Surrogate-model predictions

crystal & space group & case & functional & result \\
\hline
ferroelectric orthorhombic hafnia & - & Si-Nb pair (Si$_{Hf}$–Nb$_{Hf}$) & estimated DFT-HSE06 & association energy (> 0 is attractive) for Nb$_{Hf}$′ + Si$_{Hf}^{×}$ → (Nb$_{Hf}$-Si$_{Hf}$)′ 0.1 eV \\
diamond-cubic germanium & - & Fe-Si pair (Fe$_{i}$–Si$_{Ge}$) & surrogate DFT-HSE06 & association energy (> 0 is attractive) for Fermi energy at the valence band edge 0.07 eV \\
hexagonal lanthana & - & Mg-Ge pair (Mg$_{La}$–Ge$_{La}$) & ML-estimated DFT-HSE06 & association energy (> 0 is attractive) for Ge$_{La}^{•}$ + Mg$_{La}^{•}$ → (Ge$_{La}$-Mg$_{La}$)$^{••}$ 0.54 eV \\
4H-silicon carbide & #186 & Te-As pair (Te$_{C}$–As$_{Si}$) & ML-estimated DFT-HSE06 & association energy (> 0 is attractive) for As$_{Si}^{•}$ + Te$_{C}^{••}$ → (As$_{Si}$-Te$_{C}$)$^{•••}$ -1.26 eV \\
α-aluminum oxide & #167 & P-La pair (P$_{O}$–La$_{Al}$) & ML-DFT-HSE06 & association energy (> 0 is attractive) for La$_{Al}^{×}$ + P$_{O}^{•••••}$ → (La$_{Al}$-P$_{O}$)$^{•••••}$ 2.2 eV \\
InGaZnO$_4$ (IGZO) & #10 & Sc-Be pair (Sc$_{In}$–Be$_{Ga}$), ordered arrangement of the alloy atoms & ML-predicted DFT-HSE06 & association energy (> 0 is attractive) for Be$_{Ga}^{×}$ + Sc$_{In}^{×}$ → (Be$_{Ga}$-Sc$_{In}$)$^{×}$ 0.02 eV \\
ordered Hf$_{0.5}$Zr$_{0.5}$O$_2$ & #7 & F-C pair (F$_{O}$–C$_{Zr}$), ordered arrangement of the alloy atoms & surrogate DFT-HSE06 & association energy (> 0 is attractive) for C$_{Zr}^{•}$ + F$_{O}^{•}$ → (C$_{Zr}$-F$_{O}$)$^{••}$ 0.63 eV \\
zincblende gallium phosphide & #216 & vacancy-Ca pair (V$_{Ga}$–Ca$_{Ga}$) & ML-predicted DFT-HSE06 & association energy (> 0 is attractive) for Ca$_{Ga}$′ + V$_{Ga}$′′ → (Ca$_{Ga}$-V$_{Ga}$)′′′ -0.13 eV \\